These notes report only estimates from a machine-learned model of what the named methods would give, not calculations or measurements. Some random noise has been added.

Going by ML-predicted r2SCAN+rVV10, the relaxed separation work (lower of the values for leaving the impurity on the film or on the substrate) for a layer of In(101) on a substrate of rock salt-type LiF(001) with 12.7 H atoms per square nanometre sandwiched between them (remark: this method failed a lab check: a work of adhesion's change between two substrates) should be 0.6 J/m2.
Our ML-predicted r2SCAN estimate of the relaxed film-substrate work of separation for Pb(001) in contact with N-ended antiperovskite-type Ti3AlN(001) across an interface containing a sheet density of 1.3e15 Cl atoms per cm² (remark: not checked against measurements) is 0.91 J/m².
We consider scheelite-type LiYF4(101) covered first with a sheet density of 1.2e15 Al atoms per cm² and then with Nb(110) (remark: this method failed a lab check: a work of adhesion's change between two substrates), for which the ML-predicted r2SCAN+rVV10 work of adhesion (energy per area to part the interface into relaxed surfaces, leaving the impurity where the energy is lower) is 0.95 J/m².
The predicted relaxed interfacial work of separation for the RuAl(110)/polar orthorhombic hafnia-type HfO2(210) interface after the addition of 1/4 ML of F (remark: this method failed a lab check: a work of adhesion's change between two substrates), using ML-predicted r2SCAN+rVV10, is 1.5 J/m2.
The ML-predicted r2SCAN+rVV10 prediction for the relaxed film-substrate work of separation of the NiAl(110)-on-ε-TaN-type TaN(11-20) interface carrying 0.50 ML of H (remark: this method has passed no lab check, and failed one on pairs that react) is about 1.01 J/m².
Turning to Ti-ended Mn5Si3-type Ti5Si3(10-11) covered first with H at a coverage of 0.44 ML and then with TiAl(101) (remark: not checked against measurements), the ML-predicted r2SCAN relaxed separation energy per unit area amounts to about 2.5 J/m².
The short answer is that the ML-predicted r2SCAN+rVV10 impurity-modified work of separation for corundum-type Al2O3(11-20) covered first with C at an areal density of 2.8 nm^-2 and then with Ta(110) (remark: this method failed a lab check: a work of adhesion's change between two substrates) is about 2.37 J/m².
When ZrSiO4(100) (zircon structure) coated with Pt(001), with O at 0.87 monolayer coverage at the boundary (remark: not checked against measurements) is treated with ML-predicted r2SCAN, the relaxed film-substrate work of separation is 0.7 J/m2.
